Estimates, from a fitted model

For each compound: ML-estimated enthalpy of formation [eV/atom]; ML-estimated polycrystalline Young's modulus [GPa]; ML-estimated compression modulus [GPa]; ML-estimated Debye θ [K]
RuSe -0.29 141 140 305
SnCaLi₂Se₄ -1.25 39.5 33 222
CsTcO4 (I41/a) -1.78 19.6 17 171
Pd₂Ni -0.04 165 180 321
Al₆Ce (P4/nbm) -0.31 119 80 406
BrF₂KO₂ -1.14 22.6 16 211
WSO₅ -1.70 48.9 27 271
Rb₂SeBr₆ -1.03 19.9 16 138
Zn₅CrO₈ -1.76 93 110 382
SiSO₅ (C2/c) -2.08 127 63 615
CoNbLiO₄ -2.37 150 120 505
Zn₂.₆Si₁.₄ -0.05 124 77 407
Co2GeRh -0.25 182 220 351
Gd₄₁Nb₈ -0.03 59 42 183
Sm2HoO2 -2.55 109 79 279
CuAlF₅ (C2/c) -3.01 102 48 465